Output of a DFT surrogate for materials that may not exist (not first-principles results)

Compound  Symmetry  Theory  Birefringence
GeMo6Se4S9  P42/mcm  ML-hybrid DFT (HSE06)  0.827
K2SCl6  P21  ML-hybrid DFT (HSE06)  0.067
Nb3GaO9  C2/c  ML-r²SCANh, of the electrons alone, at long wavelengths  0.073
GeP2S6  R3  ML-r²SCAN and r²SCAN+rVV10  0.655
BiP4IrPbO15  P1  ML-hybrid DFT (HSE06)  0.122
PbKPO4  Pnma  ML-hybrid DFT (HSE06)  0.041
AgRhK2H6  P-3m1  ML-r²SCAN, of the electrons alone, at long wavelengths  0.479
Y3Br2ClO3  P21/c  ML-r²SCAN and r²SCAN+rVV10  0.083
AlAgSiSe4  I-4  ML-hybrid DFT (HSE06)  0.027
AlPdNaF6  P-31c  ML-hybrid DFT (HSE06)  0.041
Ag5Ni2F12  C2/m  ML-hybrid DFT (HSE06)  0.393
TaPr3O4Cl6  P63/m  ML-hybrid DFT (HSE06)  0.063
UBi6O12  R-3  ML-r²SCANh, of the electrons alone, at long wavelengths  0.061
Al12SrH12  P31c  ML-hybrid DFT (HSE06)  0.053
Rb2SeBr6  P4/mnc  ML-hybrid DFT (HSE06)  0.032
MgPdF6  R-3  ML-hybrid DFT (HSE06)  0.020
C16H17BrClNO2  P-1  ML-r²SCAN and r²SCAN+rVV10  0.280
La4Te3SCl4  R3  ML-r²SCAN and r²SCAN+rVV10  0.066
Sc2Ca3P4  C2/c  ML-hybrid DFT (HSE06)  0.181
LaCrO4  P21/c  ML-r²SCAN+U and HSE06  0.103
KLi2Cu3As2  R-3m  ML-DFT (r2SCAN)  0.605
RbC4N5  P21/c  ML-r²SCAN, of the electrons alone, at long wavelengths  0.233
ordered In0.25Al0.75Sb  P-43m  ML-HSEsol, of the electrons alone, at long wavelengths  0.000
BaBeO2  Pna21  ML-DFT (r2SCAN)  0.029